Surrogate-model predictions

ML-r2SCAN+rVV10 run on F-43m HfPdSn(110) with an Immm Na2PtO2(001) overlayer finished: W_sep = 1.52 J/m²
ML-r2SCAN+rVV10 run on Pnma BaI2(100) with a Pm-3m NdZn(100) overlayer (remark: this method failed a lab check: work of separation) finished: W_sep = 0.73 J/m²